Surrogate-model predictions

At the surrogate HSE level, a defect pair of a La atom occupying a C lattice site and a vanadium atom occupying a Si lattice site in 4H-SiC (space group P63mc, No. 186) shows a binding energy (positive if they attract) (La_C(+2) + vanadium_Si(+1) → La_C–vanadium_Si(+3)) of 1.08 eV.
According to ML-predicted HSE, diffusion of interstitial Ge in AlLaO3 (space group R-3c, No. 167) (rhombohedral, q = +4) has a migration barrier of 1.91 eV.
At the ML-predicted r²SCAN level, Ge-vacancy-assisted migration of Ge-site Ga in Ge (space group Fd-3m, No. 227) (diamond-cubic, q = +1) shows a migration barrier of 1.24 eV.
At the ML-estimated HSE level, the Al–K complex (AlMg–KMg) in MgO (space group Fm-3m, No. 225) shows a binding energy (positive if they attract) (Al_Mg(+1) + K_Mg(-1) → Al_Mg–K_Mg(0)) of 0.58 eV.
At the ML-predicted HSE level, Ta on Zn's site next to interstitial Cl in zinc-blende ZnSe (space group F-43m) shows a binding energy (positive if they attract) (Ta_Zn(+1) + Cl_i(0) → Ta_Zn–Cl_i(+1)) of 0.41 eV.
At the surrogate HSE level, N on Si's site next to interstitial Cr in diamond cubic Si (space group Fd-3m) shows a binding energy (positive if they attract) (Fermi level at mid-gap) of 1.53 eV.
According to estimated HSE, the Ca–Cl complex (CaZn–ClO) in B4 ZnO has a binding energy (positive if they attract) (between neutral defects) of -0.08 eV.
At the ML-HSE level, the Cu–vacancy complex (CuY–VO) in C-type Y2O3 shows a binding energy (positive if they attract) (Cu_Y(-2) + v_O(-1) → Cu_Y–v_O(-3)) of 0.76 eV.
At the surrogate HSE level, the C–W complex (CF–WCa) in CaF2 (space group Fm-3m, No. 225) shows a binding energy (positive if they attract) (C_F(-1) + W_Ca(+1) → C_F–W_Ca(0)) of 3.86 eV.
At the estimated r²SCAN level, Al-vacancy-assisted migration of Al-site Re in AlN (space group P63mc, No. 186) (wurtzite, q = -1) shows a migration barrier of 3.11 eV.
At the ML-estimated HSE level, the In–Na complex (InZr–NaZr) in monoclinic ZrO2 (space group P21/c, No. 14) shows a binding energy (positive if they attract) (In_Zr(-1) + Na_Zr(-3) → In_Zr–Na_Zr(-4)) of -0.44 eV.
At the surrogate r²SCAN level, Co migration by the interstitial mechanism in TiO2 (space group I41/amd) (anatase, charge +1) shows a migration barrier of 0.88 eV.
At the ML-predicted HSE level, the Cd–O complex (Cd_Ga–O_i) in β-Ga2O3 (remark: shallow levels aren't counted) shows a transition level below conduction band (+2/+1) of 3.75 eV.
According to surrogate HSE, the B–Mn complex (B_Ga–Mn_i) in zinc blende GaAs (space group F-43m, No. 216) (remark: shallow levels aren't counted) has a transition level above valence band (+2/+1) of 0.32 eV.
According to ML-predicted HSE, Se on N's site next to interstitial F in wurtzite GaN (space group P63mc) (remark: shallow levels aren't counted) has a transition level above valence band (+2/0) of 0.23 eV.
At the ML-predicted HSE level, the C–Cl complex (CO–ClO) in ceria (CeO2) (space group Fm-3m, No. 225) (remark: shallow levels aren't counted) shows a transition level above valence band (+3/+1) of 2.26 eV.